Machine-learning estimates, not calculations

rhombohedral LAO, H diffusing interstitially, q = -1 | surrogate r²SCAN | migration barrier: 0.94 eV
alpha-Al2O3 (space group R-3c), interstitial C next to interstitial O | ML-estimated HSE (remark: shallow levels aren't counted) | transition level above valence band (0/-1): 4.56 eV
silicon, Ag_Si-Cuᵢ | ML-HSE | binding energy (positive if they attract) (Fermi level at the valence band's top): 0.45 eV
indium(III) phosphide, Fᵢ-Mnᵢ | ML-estimated HSE | binding energy (positive if they attract) (between neutral defects): 1.47 eV
HfO2 (space group P21/c), W migration by the interstitial mechanism, monoclinic, charge +3 | estimated r²SCAN | migration barrier: 2.86 eV
β-gallium(III) oxide, La_Ga-v_O | surrogate HSE | binding energy (positive if they attract) (Fermi level at the host's own trapped hole's level): 0.5 eV
hafnon (hafnium orthosilicate), B_Hf-P_Si | surrogate HSE | binding energy (positive if they attract) (B_Hf(0) + P_Si(+1) → B_Hf–P_Si(+1)): 0.53 eV
bixbyite yttria, C_O-F_O | surrogate HSE | binding energy (positive if they attract) (between neutral defects): 2.33 eV
diamond (carbon), Bi_C-Sb_C | surrogate HSE | binding energy (positive if they attract) (Bi_C(+1) + Sb_C(+1) → Bi_C–Sb_C(+2)): -3.12 eV
alpha-stannous oxide (space group P4/nmm), Cd_Sn-W_Sn | estimated HSE | binding energy (positive if they attract) (Cd_Sn(-2) + W_Sn(+2) → Cd_Sn–W_Sn(0)): 1.18 eV
Si2N2O (space group Cmc21), Zn on Si's site next to a vacancy of Si | ML-predicted HSE | binding energy (positive if they attract) (Zn_Si(-2) + v_Si(0) → Zn_Si–v_Si(-2)): 0.74 eV
CuAu-I ordered In₀.₅Ga₀.₅As, Sn_Ga-Ta_Ga, modeled as an ordered alloy | ML-estimated HSE (remark: shallow levels aren't counted) | transition level above valence band (+2/+1): 0.35 eV
monoclinic ZrO2 (space group P21/c), K on Zr's site next to interstitial O | estimated HSE | binding energy (positive if they attract) (K_Zr(-3) + O_i(0) → K_Zr–O_i(-3)): 0.81 eV
zinc-blende SiGe (space group F-43m), N on Ge's site next to Sn on Ge's site, an ordered alloy | estimated HSE (remark: shallow levels aren't counted) | transition level above valence band (0/-1): 0.73 eV
Ir (space group Fm-3m), Zn migration by the vacancy mechanism, fcc, on Ir's site, paired with a vacancy of Ir | estimated r²SCAN | migration barrier: 2.33 eV
α-quartz silicon dioxide (space group P3₂21), Al_Si-Nᵢ | ML-estimated HSE (remark: shallow levels aren't counted) | transition level below conduction band (0/-1): 3.58 eV
InGaZnO4 (space group P2/m), Sc on Zn's site next to Sn on In's site, an ordered alloy | ML-predicted HSE | binding energy (positive if they attract) (Fermi level at mid-gap): -0.27 eV
4H-silicon carbide, B_C-Cuᵢ | ML-estimated HSE | binding energy (positive if they attract) (B_C(-1) + Cu_i(+1) → B_C–Cu_i(0)): 1.19 eV
zinc telluride, S diffusing interstitially, q = +2 | surrogate HSE | migration barrier: 0.85 eV
anatase TiO2 (space group I41/amd), N on O's site next to interstitial F | surrogate HSE (remark: shallow levels aren't counted) | transition level below conduction band (+4/-2): 1.38 eV
rutile stannic oxide, Se_O-Niᵢ | ML-predicted HSE | binding energy (positive if they attract) (Se_O(0) + Ni_i(0) → Se_O–Ni_i(0)): 0.38 eV
zinc-blende boron nitride, Co diffusing interstitially, q = +2 | ML-predicted r²SCAN | migration barrier: 1.14 eV
ordered ferroelectric Hf₀.₅Zr₀.₅O₂, I diffusing interstitially, q = +1 | surrogate r²SCAN | migration barrier: 1.1 eV
zinc-blende AlAs (space group F-43m), Si on As's site next to Zn on Al's site | ML-estimated HSE (remark: shallow levels aren't counted) | transition level below conduction band (0/-1): 1.99 eV
aluminum nitride, Clᵢ-Feᵢ | ML-HSE | binding energy (positive if they attract) (Fermi level at the conduction band's bottom): 0.6 eV
ZrSiO4 (space group I41/amd), F on O's site next to interstitial vanadium (V, which isn't a vacancy) | estimated HSE | binding energy (positive if they attract) (F_O(+1) + vanadium_i(+2) → F_O–vanadium_i(+3)): -0.62 eV
molybdenite (molybdenum disulphide) (space group P6₃/mmc), Sc_Mo-Ti_Mo | estimated HSE (remark: shallow levels aren't counted) | transition level above valence band (-2/-3): 1.12 eV
zinc(II) selenide, F_Se-Kᵢ | estimated HSE | binding energy (positive if they attract) (Fermi level at mid-gap): -0.12 eV
c-indium(III) oxide, P_O-Nᵢ | surrogate HSE | binding energy (positive if they attract) (P_O(+3) + N_i(+1) → P_O–N_i(+4)): 1.91 eV
GaN (space group P63mc), Ta migration by the interstitial mechanism, wurtzite, charge 0 | ML-estimated r²SCAN | migration barrier: 1.33 eV
zinc-blende ZnS (space group F4̄3m), Si_Zn-Nᵢ | surrogate HSE | binding energy (positive if they attract) (Si_Zn(+2) + N_i(0) → Si_Zn–N_i(+2)): 0.55 eV
rutile germania, Ga diffusing interstitially, q = +3 | ML-predicted r²SCAN | migration barrier: 0.3 eV